Rough figures, taken from calculations and perturbed at random.

We report the approximate HSE06 segregation energy from bulk GaAs for Ga- or In-site Mg at the In0.5Ga0.5P-on-GaAs(001) interface (1.56 × 10¹⁴ atoms per square centimeter) as -0.2 eV.
If approximate HSE06 is used for substitutional Zn on Ge or Si sites at the Ge/Si0.25Ge0.75(001) interface (1.59 × 10¹⁴ atoms per square centimeter) (remark: the alloy is an ordered stand-in), the resulting segregation energy from bulk Si0.25Ge0.75 is about -0.09 eV.
Turning to the Si0.75Ge0.25/Si(001) interface containing H interstitials (1.69 × 10¹⁴ atoms per square centimeter) (remark: the alloy is an ordered stand-in), the approximate r2SCAN energy of segregation from the silicon interior to the interface amounts to -0.03 eV.
The value we adopt for the approximate HSE06 segregation energy from bulk Si0.75Ge0.25 of As in place of Ge or Si at the interface of Si on Si0.75Ge0.25(001) (1.66×10¹⁴ per cm²) (remark: the alloy is an ordered stand-in) is 0.01 eV.
According to approximate r2SCAN, the segregation energy from bulk In0.5Al0.5As for Te replacing As at the interface between In0.5Al0.5As and the In0.5Ga0.5As(001) substrate (0.72 × 10¹⁴ atoms per square centimeter) equals -0.2 eV.
The approximate HSE06 data give the segregation energy from bulk In0.5Al0.5As for P replacing As at the interface between In0.5Al0.5As and the In0.5Ga0.5As(001) substrate (1.44 × 10¹⁴ atoms per square centimeter) as -0.04 eV.
Going by approximate r2SCAN, the energy of segregation from the germanium interior to the interface for Be in place of Ge or Si at the interface of Ge on Si(001) (0.84×10¹⁴ per cm²) should be 0.20 eV.
With the approximate r2SCAN functional, the segregation energy from bulk Si0.5Ge0.5 for the Si0.5Ge0.5/Ge(001) interface containing Cl interstitials (0.78 × 10¹⁴ atoms per square centimeter) (remark: the alloy is an ordered stand-in) works out to 0.14 eV.
Turning to Al- or Ga-site Si at the Al0.25Ga0.75N-on-GaN(0001) interface (0.95 × 10¹⁴ atoms per square centimeter), the approximate r2SCAN segregation energy from bulk Al0.25Ga0.75N amounts to -0.1 eV.
The approximate r2SCAN functional places the segregation energy from bulk GaAs for Al- or Ga-site Zn at the Al0.25Ga0.75As-on-GaAs(001) interface (1.56 × 10¹⁴ atoms per square centimeter) at about 0.00 eV.
Going by approximate HSE06, the segregation energy from bulk Al0.25Ga0.75N for Al- or Ga-site Mg at the Al0.25Ga0.75N-on-GaN(0001) interface (2.85 × 10¹⁴ atoms per square centimeter) should be -0.03 eV.
The table lists the approximate r2SCAN energy of segregation from the silicon interior to the interface for GaP on Si(001) with Se incorporated on Si sites at the interface (0.84 × 10¹⁴ atoms per square centimeter) as about -0.2 eV.
For Sn in place of Ge or Si at the interface of Ge on Si(110) (1.59×10¹⁴ per cm²), the approximate r2SCAN energy of segregation from the silicon interior to the interface is 0.0 eV.
For reference, the approximate HSE06 segregation energy from bulk In0.5Al0.5P for Se in place of P at the interface of In0.5Al0.5P on In0.5Ga0.5P(001) (1.55×10¹⁴ per cm²) is 0.03 eV.
The approximate r2SCAN result for the segregation energy from bulk In0.5Ga0.5As of Ga- or In-site Mn at the In0.5Ga0.5As-on-InP(001) interface (1.43 × 10¹⁴ atoms per square centimeter) is 0.0 eV.
The value we adopt for the approximate r2SCAN energy of segregation from the silicon interior to the interface of substitutional Pb on Ge or Si sites at the Si0.5Ge0.5/Si(110) interface (0.6 × 10¹⁴ atoms per square centimeter) (remark: the alloy is an ordered stand-in) is 0.0 eV.
Note that the approximate r2SCAN segregation energy from bulk AlAs for P in place of As at the interface of AlAs on GaAs(001) (1.56×10¹⁴ per cm²) is 0.01 eV.
For As in place of Ge or Si at the interface of Ge on Si0.25Ge0.75(001) (1.59×10¹⁴ per cm²) (remark: the alloy is an ordered stand-in), the energy of segregation from the germanium interior to the interface at the approximate HSE06 level of theory is -0.07 eV.
